Surrogate-model predictions

crystal  theory  ideal work of separation (W_sep) [J m⁻²]
Ti2AlN(0001)/PdTe2(0001) junction  ML-estimated r²SCAN+rVV10  3.02
CuS(0001)/LaCu2(0001) junction  ML-estimated r²SCAN+rVV10  3.76